Surrogate-model predictions

| Formula | Symmetry | System | Functional | Migration barrier [eV] |
|---|---|---|---|---|
| ZnSe | F-43m | Cr migration by the interstitial mechanism, zinc-blende, charge 0 | estimated r2SCAN | 0.74 |
| SiC | F-43m | N migration by the vacancy mechanism, 3C, on Si's site, paired with a vacancy of Si, charge +2 | ML-predicted r2SCAN | 6.62 |
| NiSi2 | Fm-3m | Cu migration by the vacancy mechanism, fluorite-type, on Si's site, paired with a vacancy of Si | surrogate r2SCAN | 1.71 |
| GeO2 | P42/mnm, #136 | interstitial Be diffusion, rutile, charge state +2 | ML-estimated r2SCAN | 0.71 |
| ZrO2 | P42/nmc, #137 | interstitial Ag diffusion, tetragonal, charge state +2 | surrogate r2SCAN | 1.91 |
| BeO | P63mc, #186 | interstitial Mo diffusion, wurtzite, charge state +2 | ML-predicted r2SCAN | 2.09 |
| ZrHfO4 | Pc, #7 | interstitial Au diffusion, ordered ferroelectric, charge state +2 | ML-predicted HSE06 | 1.74 |
| TaLiO3 | R3c, #161 | interstitial Pt diffusion, rhombohedral, charge state 0 | ML-predicted r2SCAN | 1.3 |
| ZrSiO4 | I41/amd | Sb migration by the interstitial mechanism, zircon-type, charge +3 | estimated r2SCAN | 1.53 |
| GaInAs2 | P-4m2, #115 | interstitial H diffusion, ordered zinc-blende, charge state -1 | ML-estimated r2SCAN | 0.72 |
| YF3 | Pnma, #62 | interstitial Pd diffusion, orthorhombic, charge state +2 | ML-predicted HSE06 | 1.84 |
| BN | F-43m, #216 | N-vacancy-assisted migration of N-site Se, zinc-blende, charge state +2 | surrogate r2SCAN | 7.11 |
| Al2O3 | C2/m, #12 | interstitial Te diffusion, θ-phase, charge state +6 | ML-HSE06 | 3.31 |
| CdTe | F-43m | O migration by the vacancy mechanism, zinc-blende, on Te's site, paired with a vacancy of Te, charge +4 | ML-HSE06 | 1.12 |
| ZnTe | F-43m, #216 | interstitial B diffusion, zinc-blende, charge state +3 | surrogate HSE06 | 0.91 |
| Rh | Fm-3m, #225 | Rh-vacancy-assisted migration of Rh-site In, fcc | surrogate r2SCAN | 1.99 |
| CaF2 | Fm-3m | S migration by the interstitial mechanism, fluorite-type, charge 0 | ML-r2SCAN | 0.63 |
| In2O3 | Ia-3, #206 | O-vacancy-assisted migration of O-site N, bixbyite, charge state -1 | ML-estimated HSE06 | 2.4 |
| La2O3 | P-3m1, #164 | interstitial Pt diffusion, hexagonal, charge state +1 | ML-estimated r2SCAN | 1.15 |
| TiN | Fm-3m, #225 | N-vacancy-assisted migration of N-site Mn, rock-salt | ML-estimated r2SCAN | 3.56 |
| Al5Y3O12 | Ia-3d, #230 | interstitial Sb diffusion, garnet, charge state +3 | estimated HSE06 | 1.16 |
| Y2O3 | Ia-3, #206 | Y-vacancy-assisted migration of Y-site Cu, bixbyite, charge state -5 | ML-estimated r2SCAN | 2.12 |
| ZnO | P63mc, #186 | interstitial Sn diffusion, wurtzite, charge state 0 | ML-predicted r2SCAN | 0.9 |
| HfSiO4 | I41/amd, #141 | interstitial B diffusion, zircon-type, charge state +1 | surrogate HSE06 | 0.91 |
| ZnS | F-43m, #216 | interstitial vanadium diffusion, zinc-blende, charge state +3 | estimated r2SCAN | 1.31 |
| ZrN | Fm-3m, #225 | Zr-vacancy-assisted migration of Zr-site Nb, rock-salt | surrogate r2SCAN | 4.44 |
| BAs | F-43m, #216 | interstitial Hf diffusion, zinc-blende, charge state +1 | ML-HSE06 | 2.82 |
| SnO | P4/nmm, #129 | interstitial Br diffusion, tetragonal, charge state +1 | estimated r2SCAN | 0.67 |
| Cu2O | Pn-3m, #224 | interstitial Sb diffusion, cuprite, charge state -1 | ML-predicted r2SCAN | 0.46 |
| GaN | P63mc, #186 | N-vacancy-assisted migration of N-site F, wurtzite, charge state +1 | ML-HSE06 | 3.92 |
| LaAlO3 | R-3c | Au migration by the interstitial mechanism, rhombohedral, charge +1 | ML-estimated r2SCAN | 1.21 |
| Sc2O3 | Ia-3, #206 | interstitial Sb diffusion, bixbyite, charge state -1 | ML-estimated r2SCAN | 1.31 |